Approximate values: calculated results with some random noise added.

Turning to a bilayer with MoSeTe on top of WSTe, the approximate r2SCAN+rVV10 with HSE06 band edges band offset CBM(MoSeTe) − CBM(WSTe) amounts to about -0.35 eV.
For ZrSe2 on PtSe2, approximate r2SCAN+rVV10 with HSE06 band edges gives the band offset CBM(ZrSe2) − CBM(PtSe2) as -0.92 eV.
For a bilayer with HfSeS on top of ZrSSe, the band offset CBM(HfSeS) − CBM(ZrSSe) at the approximate r2SCAN+rVV10 with HSE06 band edges level of theory is about 0.27 eV.
Approximate r2SCAN+rVV10 with HSE06 band edges predicts the band offset CBM(PtSTe) − CBM(WS2) for PtSTe on WS2 to be about 0.57 eV.
For a bilayer with ZrSe2 on top of MoTe2, the band offset CBM(ZrSe2) − CBM(MoTe2) at the approximate r2SCAN+rVV10 with HSE06 band edges level of theory is about -1.24 eV.
In this work, the band offset CBM(Mo0.25W0.75Te2) − CBM(PtTeSe) for Mo0.25W0.75Te2 on PtTeSe at the approximate r2SCAN+rVV10 with HSE06 band edges level is 0.5 eV.
The approximate r2SCAN+rVV10 with HSE06 band edges band offset CBM(BiOI) − CBM(MoSi2N4) for a bilayer with BiOI on top of MoSi2N4 is -1.2 eV.
Within the approximate r2SCAN+rVV10 with HSE06 band edges approximation, the band offset CBM(GaGeTe) − CBM(GaS) for a bilayer with GaGeTe on top of GaS takes the value -0.25 eV.
Modelling SnS on PbFI with approximate r2SCAN+rVV10 with HSE06 band edges, one finds that the band offset CBM(SnS) − CBM(PbFI) is 1.2 eV.
In this work, the band offset CBM(WTeSe) − CBM(Mo0.25W0.75Se2) for WTeSe on Mo0.25W0.75Se2 at the approximate r2SCAN+rVV10 with HSE06 band edges level is about -0.40 eV.
Next is a bilayer with YOBr on top of MoS2, where approximate r2SCAN+rVV10 with HSE06 band edges puts the band offset CBM(YOBr) − CBM(MoS2) at 1.89 eV.
Method: approximate r2SCAN+rVV10 with HSE06 band edges; property: band offset CBM(WTe2) − CBM(SnS); structure: a bilayer with WTe2 on top of SnS; value: about -1.11 eV.
The approximate r2SCAN+rVV10 with HSE06 band edges number for the band offset CBM(SnSe) − CBM(SnS) of a bilayer with SnSe on top of SnS is -0.33 eV.
When WSSe on WSe2 is treated with approximate r2SCAN+rVV10 with HSE06 band edges, the band offset CBM(WSSe) − CBM(WSe2) is about 0.2 eV.
The band offset CBM(CF) − CBM(HfS2) for a bilayer with CF on top of HfS2, according to approximate r2SCAN+rVV10 with HSE06 band edges, is 0.50 eV.
The entry for a bilayer with WSSe on top of PbI2 records the approximate r2SCAN+rVV10 with HSE06 band edges band offset CBM(WSSe) − CBM(PbI2) as 0.66 eV.
For Mo0.75W0.25S2 on ZrS2, the band offset CBM(Mo0.75W0.25S2) − CBM(ZrS2) at the approximate r2SCAN+rVV10 with HSE06 band edges level of theory is about 1.27 eV.
For a bilayer with SnS on top of In2Se3-tet, approximate r2SCAN+rVV10 with HSE06 band edges gives the band offset CBM(SnS) − CBM(In2Se3-tet) as about 1.12 eV.
